1. InAlN (12.5% In)/InAlN (6.25% In) (substrate: In0.3125Al0.6875N(10−10)): ML-HSE06+SOC (remark: this method failed a lab check) CBO (In0.0625Al0.9375N relative to In0.125Al0.875N) 0.30 eV
2. GaAs/InGaAs (62.5% In) (substrate: GaAs0.375P0.625(001)): ML-HSE06+SOC (remark: this method failed a lab check) CBO (In0.625Ga0.375As relative to GaAs) -0.54 eV